Estimated by a model fitted to DFT

α-quartz SiO2, 1NN complex of one C atom in an interstitial position with S on the O sublattice / ML-predicted HSE06 / binding energy (positive if they attract) (S_O(0) + C_i(-2) → S_O–C_i(-2)): 0.99 eV